Estimates, from a fitted model

For each compound: ML-estimated thermal conductivity κ [W m⁻¹ K⁻¹]; ML-estimated shear modulus G [GPa]; ML-estimated Young's modulus [gigapascals]; ML-estimated Debye temperature θ_D [kelvins]; ML-estimated bulk modulus [gigapascals]
As5 Ba2 Pr4 (P3̄m1) = 1.40, 33.1, 82, 240, 58
F1 Ho1 Se1 (P4/nmm) = 3.26, 44.4, 110, 290, 84
Nb1 Rb1 S2 (P6₃/mmc) = 4.16, 47.4, 117, 340, 78
Ag0.82Ge0.18 = 45.5, 25.9, 77, 210, 95
Ho1.9Co0.1O3 (Ia-3) = 5.8, 68, 179, 400, 155
LaF₀.₂Al₀.₈Si = 8.2, 43.2, 109, 350, 76
TmSbS = 14.2, 39.0, 97, 250, 76
Pd2 Se6 Sn1 = 4.37, 19.6, 49.4, 190, 37.6